1. Zn2SiS4 in I-42m: ML-r2SCAN meta-GGA average electron effective mass 0.35 mₑ
2. Zn2InSbN4 in I-4: ML-r2SCANh E_f -0.01 eV/atom
3. junction between Si0.1875Ge0.75Sn0.0625 and Ge0.34375Si0.65625 grown on GaAs(001): ML-HSE06 + spin-orbit coupling (remark: this method failed a lab check) CBM of Si0.65625Ge0.34375 relative to Si0.1875Ge0.75Sn0.0625 -0.45 eV
4. CsPrHgTe3 in P-1: ML-r2SCAN+rVV10 average LTC at room temperature excluding isotope scattering, from r2SCAN Boltzmann transport calculations 0.52 W/m·K
5. AgMg(110) coating on Sr-terminated orthorhombic perovskite-structured SrHfO3(010): ML-r2SCAN+rVV10 with HSE06 band edges Schottky barrier height for electrons 2.19 eV
6. LiInBr4 in P21/c: ML-r2SCAN meta-GGA ion-clamped dielectric constant (r²SCAN) 3.31
7. Ca14Hf3Sc7H7N18 in P-1: ML-r2SCAN meta-GGA ion-clamped dielectric constant (r²SCAN) 6.19
8. TaSiGe(110) in P42/mnm: ML-r2SCAN meta-GGA r²SCAN ΔE_ads(F) -1.64 eV
9. melt-quenched amorphous (SiO2)0.482(SrO)0.366(Ta2O5)0.047(TiO2)0.105: an ML model of a learned potential mass density 3.81 g/cm^3
10. Si2C in P43212: ML-r2SCANh static dielectric constant κ 14.5
11. Tm0.5Dy0.5O1.09N0.27 deposited on GaSb: ML-r2SCAN with hybrid band edges (remark: a learned potential made the glass; this method failed a lab check; 4f levels left out) conduction band discontinuity (barrier for electrons) 1.82 eV
12. junction between β-InGaO3 and β-Ga1.75In0.25O3 grown on β-Ga2O3(001): an ML model of a dielectric-dependent hybrid + spin-orbit coupling (remark: this method failed a lab check) CBM of β-In0.25Ga1.75O3 relative to β-InGaO3 0.45 eV
13. NbV4Ir8Ru(11-20) in P-6m2: an ML model of the study of adsorption in HSE06+D4 (starting from r2SCAN's structures) E_ads(H) from HSE06+D4 -1.05 eV
14. film of Fm-3m Cu(111) on R3c BaB2O4(11-20): ML-r2SCAN+rVV10 with HSE06 band edges (remark: this method failed a lab check) Schottky barrier height for electrons 2.85 eV
15. Bi3Fe2SbO10 in Pnnm: ML-r2SCAN+U average electron effective mass 4.9 mₑ
16. LuThZr6Se4 in R3: ML-r2SCAN meta-GGA shear modulus of elasticity 51 GPa
17. junction between Al0.75Ga0.25As0.6875Sb0.3125 and Ga0.625Al0.375Sb grown on InP(001): ML-HSE06 + spin-orbit coupling (remark: this method failed a lab check) VBM of Al0.75Ga0.25As0.6875Sb0.3125 relative to Al0.375Ga0.625Sb -0.73 eV
18. Ba5Rh5P in P-6m2: ML-r2SCAN meta-GGA plasma energy ħω_p 2.02 eV
19. Cs4Mn7Sn6Sb10 in R3c, temperature: 300: ML-r2SCAN meta-GGA average LTC at room temperature excluding isotope scattering, from r2SCAN Boltzmann transport calculations 0.49 W/m·K
20. Cs2Zn2TiSeS4 in C2/c: ML-r2SCAN meta-GGA estimated band gap Eg 1.36 eV
21. Y3Au4 in R-3, (41-50) surface: ML-r2SCAN meta-GGA vacuum work function 3.44 eV
22. Ir(001) coating on Ti-terminated 211 MAX-structured Ti2AlN(0001): ML-r2SCAN+rVV10 (remark: this method failed a lab check) work of separation W_sep 6.59 J/m2
23. film of TaCr2 on InAs(110): ML-r2SCAN meta-GGA interface energy 0.98 J/m2
24. amorphous Ta13In10Se77: ML-r2SCAN with HSE06's shift (remark: a learned potential made the glass; this method failed a lab check) estimated optical gap E_opt from Tauc extrapolation 1.47 eV
25. LuAl3O6 in P212121: ML-r2SCAN, quasi-harmonic to first order r2SCAN-calculated average linear thermal expansivity at room temperature 6.2 ppm/°C
26. Na(110) coating on scheelite-structured SrMoO4(001): ML-r2SCAN+rVV10 with HSE06 band edges Schottky barrier height for electrons 0.31 eV
27. Rb2Te3 in Pnma, Cl-for-Te substitution: ML-r2SCAN+rVV10 with HSE06 band edges (remark: further charges may be stable) (+/0) defect level above the top of the valence band 0.51 eV
28. Im-3m Li(110)/C2/m Ca3V2O8(100) junction: ML-r2SCAN+rVV10 (remark: this method failed a lab check) work of separation W_sep 1.29 J/m2
29. Cmcm CrB(010)/Fd-3m Si(111) junction: ML-r2SCAN+rVV10 (remark: this method failed a lab check) work of separation W_sep 3.96 J/m2
30. melt-quenched amorphous (ZnO)0.674(In2O3)0.07(WO3)0.139(ZrO2)0.118: ML-r2SCAN+rVV10 (remark: a learned potential made the glass) ΔE_form -2.01 eV/atom
31. BaTlInSb2(0001) in R-3m: ML-r2SCAN+rVV10 vacuum work function 3.56 eV
32. Im-3m Ta(110) on R-3m RbSmO2(10-14): ML-r2SCAN+rVV10 with HSE06 band edges (remark: this method failed a lab check; 4f levels left out) Schottky barrier height for electrons 0.71 eV